Learned estimates of DFT results (not simulated directly):

ML-DFT-r2SCAN gives rhombohedral Cs2ZrI6O18 [R-3, rhombohedral] a stiffness matrix element C12 of 8 GPa.
ML-DFT-r2SCAN gives rhombohedral Co3Mg2As [R-3m, rhombohedral] a stiffness matrix element C12 of 73 GPa.
ML-r2SCAN+rVV10 gives orthorhombic MgSrSe2 [Pnma, orthorhombic] a stiffness matrix element C12 of 29 GPa.
ML-DFT-r2SCAN predicts that hexagonal NiCoMnTa [P6_3mc, hexagonal] has a stiffness matrix element C12 of 137 GPa.